# ML estimates for real and hypothetical materials (not first-principles results)

Calculations on Cr3Ge on GaP(001) with ML-r2SCAN with HSE06 band edges (remark: this method failed a lab check) yield an electron injection barrier of 1.2 eV.
Calculations on a (01-12) slab of SnFeMn2Ti2 (space group P-3m1) with ML-r2SCAN yield an E_vac − E_F of 4.1 eV.
With ML-r2SCAN, we obtain for a (010) slab of VTiLa2O3N3 (space group Pm) an ionization potential of 4.9 eV.
Calculations on Sn3Pt4NiBa2 (space group P-4m2) with ML-r2SCAN yield a Drude plasma energy ħΩ_p of 3.5 eV.
With ML-r2SCAN, we obtain for the crystalline WAlC2/a-HfO2 interface, interfacial oxygen 2 nm⁻² (remark: a learned potential made the glass) an ideal work of separation with unrelaxed surfaces of 3.2 J m-2.
Calculations on AuGa2 on BP(110) with ML-r2SCAN yield an interface energy E_int of 1.5 J m-2.
Calculations on N on O's site in Ba4AgAuO6 (space group Cmcm) (in the growth that favours it most) with ML-r2SCAN with HSE06 band edges (remark: further charges may be stable) yield a defect formation energy at mid-gap of 4.2 eV.
Calculations on a (131) slab of Ga4CuPdY2 (space group Amm2) with ML-optB86b-vdW yield an E_vac − E_F of 4.1 eV.
With ML-HSE06 with spin–orbit coupling, we obtain for the Ge0.125Si0.875/Zn0.8125Hg0.0625Mg0.125Se heterojunction (substrate: Ge(110)) (remark: this method failed a lab check) a VBM of Si0.875Ge0.125 relative to Zn0.8125Hg0.0625Mg0.125Se of 1.0 eV.
Calculations on substitutional Sn on the In site (Sn_In) in calcium indium sulfide (space group Cccm) (in the growth limit that most favours this defect) with ML-r2SCAN with HSE06 band edges (remark: further charges may be stable) yield a defect formation energy at mid-gap of 0.2 eV.
With ML-r2SCAN+U+rVV10, we obtain for U4Na3Rb9Cl24 (space group P21/c) a CBM effective mass of 10 m0.
With ML-r2SCANh, we obtain for V7Ti4Zr7TlCs4O42 (space group P1) a high-frequency dielectric constant of 3.4.